This document contains no calculations or measurements, only machine-learned estimates of what each named method would give. Some random noise has been added.

Evaluating the segregation energy (final minus initial energy as the dopant leaves the semiconductor interior for the best interface site) for interstitial N at an interface site in the Y₃Si₅/Ge(111) stack (remark: an idealized interface) with ML-predicted r2SCAN meta-GGA gives -3.58 eV.
For reference, the ML-predicted r2SCAN meta-GGA interfacial dopant segregation energy for a single Al atom replacing Si at the junction of VRh₃ (relaxed from COD 1523066) and Si(111) (remark: an idealized interface) is about -1.42 eV.
We report the ML-predicted r2SCAN meta-GGA interface segregation energy for H at an interstitial site where VSi₂ (CrSi2 type) meets Si(110) (remark: an idealized interface) as -1.29 eV.
Result for a single Nb interstitial at the buried interface of Sb-covered Si(001) (remark: an idealized interface), ML-predicted r2SCAN meta-GGA level, segregation energy (best interface site versus semiconductor bulk, negative values favour pile-up): -0.44 eV.
The predicted minimum segregation energy (interface minus semiconductor interior, at the most favourable site) for an interface between Si₀.₆Ca₀.₄O₁.₁₆N₀.₂₉ and SiGe(001) containing a substitutional P atom (remark: an idealized interface; a learned potential made the glass), using ML-predicted r2SCAN meta-GGA, is about -0.6 eV.
What does ML-predicted r2SCAN meta-GGA give for the segregation energy per atom (most stable interface position minus a position inside the semiconductor) of the C interstitial at the interface that Si(001) forms with SnO₂ (remark: an idealized interface; a learned potential made the glass)? about -1.4 eV.
Result for a single Mo interstitial placed at the Sr (fcc)-on-Si(001) interface (remark: an idealized interface), ML-predicted r2SCAN meta-GGA level, interfacial segregation energy (energy at the preferred interface site, taking the semiconductor interior as zero): -1.4 eV.
